Predictions of a model fitted to DFT for known or invented materials (not first-principles results):

At the ML-r2SCAN meta-GGA level, H-terminated diamond(110) contacted by LaRu₂ shows an interfacial energy σ of 0.01 J/m².
According to ML-r2SCAN meta-GGA, ZnTe(001) contacted by TaC has an interfacial energy σ of 1.40 J/m².
According to ML-r2SCAN meta-GGA, CdTe(001) contacted by ZrNi₂Si₂ has an interfacial energy σ of 1.04 J/m².
At the ML-r2SCAN meta-GGA level, Si(001) contacted by HfB₂ shows an interfacial energy σ of 2.24 J/m².
At the ML-r2SCAN meta-GGA level, In₂AsP(001) contacted by Hf₅Si₃ shows an interfacial energy σ of 0.00 J/m².
According to ML-r2SCAN meta-GGA, InAlP₂(110) contacted by Mn₂Ga₅ has an interfacial energy σ of 1.30 J/m².
According to ML-r2SCAN meta-GGA, O-terminated diamond(001) contacted by TiPt₃ has an interfacial energy σ of -2.23 J/m².
According to ML-r2SCAN meta-GGA, InGaAs₂(110) contacted by ZrGa has an interfacial energy σ of 0.19 J/m².
According to ML-r2SCAN meta-GGA, c-BN(110) contacted by TiSe has an interfacial energy σ of 3.03 J/m².
At the ML-r2SCAN meta-GGA level, PtGe on AlN(000-1) shows an interfacial energy σ of 1.83 J/m².
According to ML-r2SCAN meta-GGA, Si(001) contacted by PdGa₅, with Y segregated at the interface has an interfacial energy σ of 0.31 J/m².
At the ML-r2SCAN meta-GGA level, ScGa2 on SiGe(110) shows an interfacial energy σ of 0.59 J/m².
At the ML-r2SCAN meta-GGA level, ZnTe(001) contacted by NiAl shows an interfacial energy σ of 1.38 J/m².
At the ML-r2SCAN meta-GGA level, InP(110) contacted by Cu shows an interfacial energy σ of 0.98 J/m².
According to ML-r2SCAN meta-GGA, GaN(0001̄) contacted by ErAu₂ has an interfacial energy σ of 1.18 J/m².
At the ML-r2SCAN meta-GGA level, Hf5Si3 on Si(001), with segregated Sr shows an interfacial energy σ of 0.85 J/m².
According to ML-r2SCAN meta-GGA, MgAg on AlGaN2(10-10) has an interfacial energy σ of 0.99 J/m².
According to ML-r2SCAN meta-GGA, Si(001) contacted by Co₂P has an interfacial energy σ of 0.82 J/m².
At the ML-r2SCAN meta-GGA level, InAs(001) contacted by Zr₃Au shows an interfacial energy σ of -0.61 J/m².
According to ML-r2SCAN meta-GGA, PdSb2 on GaN(10-10) has an interfacial energy σ of 1.80 J/m².
According to ML-r2SCAN meta-GGA, AlAs(001) contacted by WB has an interfacial energy σ of 2.07 J/m².
According to ML-r2SCAN meta-GGA, β-Ga₂O₃(100) contacted by NiGe has an interfacial energy σ of 1.79 J/m².
According to ML-r2SCAN meta-GGA, Ge(111) contacted by ErH₂ has an interfacial energy σ of 0.36 J/m².
According to ML-r2SCAN meta-GGA, 4H-SiC(0001) contacted by NbB₂ has an interfacial energy σ of 1.36 J/m².